# Surrogate-model predictions (not simulated directly)

non-crystalline As$_{32}$Te$_{54}$Se$_{14}$ by ML-HSE (remark: a learned potential made the glass) → estimated band gap E$_g$ excluding band-tail states 1.41 eV
non-crystalline Si$_{0.56}$Al$_{0.35}$La$_{0.09}$O$_{1.526}$N$_{0.17}$ by ML-HSE (remark: a learned potential made the glass) → estimated band gap including tail states 4.84 eV
non-crystalline Si$_{0.74}$Ti$_{0.26}$O$_{1.769}$N$_{0.154}$ by ML-r²SCAN (remark: a learned potential made the glass) → estimated band gap including tail states 2.63 eV
non-crystalline 72.9SiO$_2$·17.6Sc$_2$O$_3$·9.4TiO$_2$ by ML-HSE (remark: a learned potential made the glass) → estimated band gap including tail states 4.89 eV
non-crystalline Si$_4$Sb$_{16}$Te$_{80}$ by ML-HSE (remark: a learned potential made the glass) → estimated band gap E$_g$ excluding band-tail states 1.14 eV
non-crystalline (SiO$_2$)$_{0.901}$(Ta$_2$O$_5$)$_{0.047}$(TiO$_2$)$_{0.052}$ by ML-r²SCAN (remark: a learned potential made the glass) → estimated band gap including tail states 4.18 eV
amorphous Al37Si34Sr16Ti13 oxide by ML-HSE (remark: a learned potential made the glass) → estimated band gap including tail states 4.77 eV
non-crystalline (GeO$_2$)$_{0.52}$(TiO$_2$)$_{0.48}$ by ML-r²SCAN (remark: a learned potential made the glass) → estimated band gap including tail states 3.22 eV
non-crystalline Si$_{14}$As$_{45}$Sb$_{12}$Te$_{29}$ by ML-r2SCAN+D3 (remark: a learned potential made the glass) → estimated band gap E$_g$ excluding band-tail states 1.18 eV
non-crystalline As$_{47}$Sb$_{21}$Se$_{32}$ by ML-HSE (remark: a learned potential made the glass) → estimated band gap E$_g$ excluding band-tail states 1.64 eV
amorphous Sr60Ge29Ti11 oxide by ML-r²SCAN (remark: a learned potential made the glass) → estimated band gap including tail states 3.61 eV
non-crystalline Al$_{23}$Se$_{77}$ by ML-r2SCAN+D3 (remark: a learned potential made the glass) → estimated band gap E$_g$ excluding band-tail states 1.55 eV
non-crystalline Si$_{17}$Sb$_{83}$ by ML-HSE (remark: a learned potential made the glass) → estimated band gap E$_g$ excluding band-tail states 1.33 eV
non-crystalline 31.6Ta$_2$O$_5$·43.4SiO$_2$·25TiO$_2$ by ML-r²SCAN (remark: a learned potential made the glass) → estimated band gap including tail states 3.42 eV
amorphous Ge54Sb5Se41 by ML-r2SCAN+D3 (remark: a learned potential made the glass) → estimated band gap E$_g$ excluding band-tail states 1.28 eV
non-crystalline 45.5Al$_2$O$_3$·19.8Y$_2$O$_3$·21.5SiO$_2$·13.2TiO$_2$ by ML-r²SCAN (remark: a learned potential made the glass) → estimated band gap including tail states 3.47 eV
non-crystalline As$_{31}$Te$_{20}$Se$_{49}$ by ML-r2SCAN+D3 (remark: a learned potential made the glass) → estimated band gap E$_g$ excluding band-tail states 1.39 eV
non-crystalline 70.1SiO$_2$·18.2La$_2$O$_3$·11.7Al$_2$O$_3$ by ML-HSE (remark: a learned potential made the glass) → estimated band gap including tail states 5.73 eV
non-crystalline Si$_{26}$Se$_{74}$ by ML-HSE (remark: a learned potential made the glass) → estimated band gap E$_g$ excluding band-tail states 2.79 eV
non-crystalline Ga$_8$Si$_{28}$As$_{22}$Se$_{42}$ by ML-HSE (remark: a learned potential made the glass) → estimated band gap E$_g$ excluding band-tail states 2.28 eV
amorphous Sb38Y32Ta30 oxynitride with 40% N by ML-HSE (remark: a learned potential made the glass) → estimated band gap including tail states 3.11 eV
non-crystalline 55.3Y$_2$O$_3$·20.2La$_2$O$_3$·17.5TiO$_2$·7SiO$_2$ by ML-HSE (remark: a learned potential made the glass) → estimated band gap including tail states 4.73 eV
non-crystalline Ge$_{28}$Si$_{24}$Se$_{48}$ by ML-r2SCAN+D3 (remark: a learned potential made the glass) → estimated band gap E$_g$ excluding band-tail states 1.59 eV
non-crystalline Ge$_{12}$As$_5$Sb$_{14}$Se$_{69}$ by ML-r2SCAN+D3 (remark: a learned potential made the glass) → estimated band gap E$_g$ excluding band-tail states 1.58 eV
non-crystalline 52.8SiO$_2$·34.8MgO·12.4Sc$_2$O$_3$ by ML-HSE (remark: a learned potential made the glass) → estimated band gap including tail states 5.56 eV
amorphous Sb86Al14 oxide by ML-r²SCAN (remark: a learned potential made the glass) → estimated band gap including tail states 2.43 eV
amorphous As10Si17Te73 by ML-HSE (remark: a learned potential made the glass) → estimated band gap E$_g$ excluding band-tail states 1.47 eV
amorphous Si61Sc39 oxide by ML-r²SCAN (remark: a learned potential made the glass) → estimated band gap including tail states 4.31 eV
non-crystalline As$_{39}$Sb$_8$Se$_{53}$ by ML-r2SCAN+D3 (remark: a learned potential made the glass) → estimated band gap E$_g$ excluding band-tail states 1.61 eV
amorphous Si11Sb22Te57Se10 by ML-HSE (remark: a learned potential made the glass) → estimated band gap E$_g$ excluding band-tail states 1.49 eV
non-crystalline Ga$_{19}$Sb$_{10}$Se$_{45}$S$_{26}$ by ML-HSE (remark: a learned potential made the glass) → estimated band gap E$_g$ excluding band-tail states 1.81 eV
non-crystalline Si$_{0.56}$Y$_{0.29}$La$_{0.15}$O$_{0.927}$N$_{0.568}$ by ML-HSE (remark: a learned potential made the glass) → estimated band gap including tail states 4.29 eV